Surrogate-model predictions

According to ML-r2SCAN+rVV10, a film of α-B6O (01-12) on aragonite-type lanthanum borate (101) has a work of separation of 1.49 J/m².